Rough figures, taken from calculations and perturbed at random

approximate r2SCAN run on α-quartz GeO2 (P3_121), bromine interstitial migration, +1 charge state finished: migration energy (E_m) parallel to [0 0 1] = 0.86 eV
approximate HSE06 run on rhombohedral YOF (R-3m), V_Y-mediated Be_Y diffusion, -4 charge state (remark: The guest and the vacancy have formal charges of one sign, so they may repel, and be kept together only by the definition; The lowest form's or the saddle's largest moves, in the smaller cell and then in HSE06, add up to over 0.8 Å, so HSE06's value is less sure) finished: ΔE_m for migration in the (0 0 1) plane = 2.29 eV
approximate r2SCAN run on rhombohedral LiTaO3 (R3c), tin interstitial migration, +4 charge state (remark: In r2SCAN the search met a form with two or more host atoms on other elements' sites, 2.0 eV under the path's top) finished: ΔE_m for 3D migration = 3.96 eV
approximate HSE06 run on θ-Al2O3 (C2/m), V_O-mediated C_O diffusion, neutral (remark: r2SCAN's barrier changed by +0.39 eV from the smaller supercell to the larger, so it may not be converged in the cell's size) finished: migration energy (E_m) parallel to [0 1 0] = 3.49 eV